Rough figures, taken from calculations and perturbed at random

monoclinic ordered Hf0.5Zr0.5O2 [Pc, No. 7], C-for-O substitution paired with a C-for-O substitution, compositionally ordered alloy | approximate hybrid DFT (HSE06) (remark: a level of C_O–C_O may be missing) | trap level Et − Ev (-2/-4): 4.59 eV
β-Si3N4 [P63/m], Mg on Si's site next to interstitial H | approximate hybrid DFT (HSE06) | trap level Et − Ev (-1/-3): 4.88 eV
cubic carbon (C) [Fd-3m, No. 227], substitutional Be atom paired with a substitutional Be atom | approximate hybrid DFT (HSE06) | trap level Et − Ev (-1/-2): 2.17 eV
cubic cadmium telluride, As-for-Te substitution paired with a Cd vacancy | approximate hybrid DFT (HSE06) (remark: the host may rearrange around As_Te–v_Cd(-1); As_Te–v_Cd can rearrange into a lower defect) | E_bind for As_Te′ + V_Cd^× → (As_Te-V_Cd)′ (positive if bound): 0.62 eV
beta-gallia [C2/m, No. 12], Ti-for-Ga substitution paired with the O self-interstitial | approximate hybrid DFT (HSE06) | E_bind for neutral pair from neutral constituents (positive if bound): 1.21 eV
c-indium sesquioxide, F-for-O substitution paired with a F interstitial defect | approximate hybrid DFT (HSE06) (remark: F_i can rearrange into a lower defect) | E_bind for F_O^• + F_i^× → (F_O-F_i)^• (positive if bound): 0.37 eV
α-aluminium oxide [R-3c, No. 167], Zn-for-Al substitution paired with a Cu interstitial defect | approximate hybrid DFT (HSE06) (remark: Zn_Al–Cu_i can rearrange into a lower defect) | trap level Et − Ev (+1/0): 2.56 eV
baddeleyite (zirconium oxide), Al-for-Zr substitution paired with a F interstitial defect | approximate hybrid DFT (HSE06) (remark: Al_Zr–F_i(0) can rearrange into a lower defect; Al_Zr–F_i can rearrange into a lower defect; the host may rearrange around F_i(0); F_i can rearrange into a lower defect) | E_bind for neutral pair from neutral constituents (positive if bound): 1.92 eV
zinc-blende GaAs [F-43m], Si on As's site next to a vacancy of Ga | approximate hybrid DFT (HSE06) (remark: Si_As–v_Ga can rearrange into a lower defect; v_Ga can rearrange into a lower defect) | E_bind for Si_As′ + V_Ga′′ → (Si_As-V_Ga)′′′ (positive if bound): -0.32 eV
zircon-type hafnium orthosilicate, B-for-Si substitution paired with an O vacancy | approximate hybrid DFT (HSE06) | trap level Et − Ev (+2/+1): -0.18 eV
baddeleyite-type hafnium dioxide, In-for-Hf substitution paired with a Sn-for-Hf substitution | approximate hybrid DFT (HSE06) | trap level Et − Ev (-1/-3): 4.54 eV
diamond cubic silicon, substitutional In atom paired with the Si self-interstitial | approximate hybrid DFT (HSE06) | E_bind for In_Si′ + Si_i^• → (In_Si-Si_i)^× (positive if bound): 1.2 eV